WO$_{3}$(001)/InAs(100) was studied in ML-r2SCAN+rVV10 with HSE06 band edges, where its ΔE$_{v}$ (WO$_{3}$ relative to InAs) equals -2.27 eV.
Gd$_{3}$NbO$_{7}$(010)/Ba$_{4}$Ta$_{2}$O$_{9}$(0001) was studied in ML-r2SCAN+rVV10 with HSE06 band edges (remark: 4f levels left out), where its ΔE$_{v}$ (Gd$_{3}$NbO$_{7}$ relative to Ba$_{4}$Ta$_{2}$O$_{9}$) equals 0.56 eV.
Within ML-r2SCAN+rVV10 with HSE06 band edges, OsSb$_{2}$(010)/Cu$_{2}$CdGeSe$_{4}$(001) is found to have a ΔE$_{v}$ (OsSb$_{2}$ relative to Cu$_{2}$CdGeSe$_{4}$) of -0.21 eV.
Within ML-r2SCAN+rVV10 with HSE06 band edges, Cm ScAl3N4(010) [wurtzite (11-20)] on I41/a SrWO4(001) is found to have a ΔE$_{v}$ (ScAl$_{3}$N$_{4}$ relative to SrWO$_{4}$) of 1.97 eV.
Within ML-r2SCAN+rVV10 with HSE06 band edges, BaS(100)/trigonal Si$_{3}$N$_{4}$(10-10) is found to have a ΔE$_{v}$ (BaS relative to Si$_{3}$N$_{4}$) of 0.51 eV.
Within ML-r2SCAN+rVV10 with HSE06 band edges, Pm-3m K3AuO(110) on P-3m1 HfS2(0001) is found to have a ΔE$_{v}$ (K$_{3}$AuO relative to HfS$_{2}$) of 1.07 eV.
Within ML-r2SCAN+rVV10 with HSE06 band edges, a cubic Rb2PtCl6(111)/hexagonal Sc2O2S(0001) stack is found to have a ΔE$_{v}$ (Rb$_{2}$PtCl$_{6}$ relative to Sc$_{2}$O$_{2}$S) of -1.88 eV.
BaO$_{2}$(001)/HfSiO$_{4}$(100) was studied in ML-r2SCAN+rVV10 with HSE06 band edges, where its ΔE$_{v}$ (BaO$_{2}$ relative to HfSiO$_{4}$) equals 2.32 eV.
Within ML-r2SCAN+rVV10 with HSE06 band edges, InAs(110)/Ca$_{2}$Nb$_{2}$O$_{7}$(110) is found to have a ΔE$_{v}$ (InAs relative to Ca$_{2}$Nb$_{2}$O$_{7}$) of 1.84 eV.
Within ML-r2SCAN+rVV10 with HSE06 band edges, NaTmS$_{2}$(10-14)/Ca$_{3}$SiO(001) (remark: 4f levels left out) is found to have a ΔE$_{v}$ (NaTmS$_{2}$ relative to Ca$_{3}$SiO) of -3.39 eV.
PdS(110)/InS(100) was studied in ML-r2SCAN+rVV10 with HSE06 band edges, where its ΔE$_{v}$ (PdS relative to InS) equals 0.59 eV.
Within ML-r2SCAN+rVV10 with HSE06 band edges, LiCl(100)/CdZnTe$_{2}$(100) [zincblende (110)], coincidence cell 2 is found to have a ΔE$_{v}$ (LiCl relative to CdZnTe$_{2}$) of -2.64 eV.
BaHBr(001)/NaTlO$_{2}$(10-11) was studied in ML-r2SCAN+rVV10 with HSE06 band edges, where its ΔE$_{v}$ (BaHBr relative to NaTlO$_{2}$) equals 0.45 eV.
BaAgP(0001)/Na$_{2}$O(111) was studied in ML-r2SCAN+rVV10 with HSE06 band edges, where its ΔE$_{v}$ (BaAgP relative to Na$_{2}$O) equals 2.74 eV.
ThOS(001)/Ge(110) was studied in ML-r2SCAN+rVV10 with HSE06 band edges, where its ΔE$_{v}$ (ThOS relative to Ge) equals -2.14 eV.
Within ML-r2SCAN+rVV10 with HSE06 band edges, cubic CdSe(110)/AlInAs$_{2}$(112) [zincblende (110)] is found to have a ΔE$_{v}$ (CdSe relative to AlInAs$_{2}$) of -0.81 eV.
Within ML-r2SCAN+rVV10 with HSE06 band edges, YN(100)/CsBr(110) is found to have a ΔE$_{v}$ (YN relative to CsBr) of 2.92 eV.
Within ML-r2SCAN+rVV10 with HSE06 band edges, monoclinic ZrO$_{2}$(110)/PtAs$_{2}$(100) is found to have a ΔE$_{v}$ (ZrO$_{2}$ relative to PtAs$_{2}$) of -2.97 eV.
CaS(100)/YF$_{3}$(010) was studied in ML-r2SCAN+rVV10 with HSE06 band edges, where its ΔE$_{v}$ (CaS relative to YF$_{3}$) equals 5.31 eV.
Within ML-r2SCAN+rVV10 with HSE06 band edges, CaSe(100)/hexagonal MoS$_{2}$(0001) is found to have a ΔE$_{v}$ (CaSe relative to MoS$_{2}$) of 0.51 eV.
Ba$_{3}$V$_{2}$O$_{8}$(0001)/BaMg$_{2}$As$_{2}$(0001) was studied in ML-r2SCAN+rVV10 with HSE06 band edges, where its ΔE$_{v}$ (Ba$_{3}$V$_{2}$O$_{8}$ relative to BaMg$_{2}$As$_{2}$) equals -3.91 eV.
Within ML-r2SCAN+rVV10 with HSE06 band edges, Si$_{3}$Ge(110) [diamond structure (100)]/rhombohedral CuAlO$_{2}$(01-12) is found to have a ΔE$_{v}$ (Si$_{3}$Ge relative to CuAlO$_{2}$) of 1.60 eV.
Fm-3m SrS(100) on Fm-3m BaS(100) was studied in ML-r2SCAN+rVV10 with HSE06 band edges, where its ΔE$_{v}$ (SrS relative to BaS) equals -0.01 eV.
VS$_{4}$(11-1)/ilmenite-type CaSnO$_{3}$(0001) was studied in ML-r2SCAN+rVV10 with HSE06 band edges, where its ΔE$_{v}$ (VS$_{4}$ relative to CaSnO$_{3}$) equals 0.53 eV.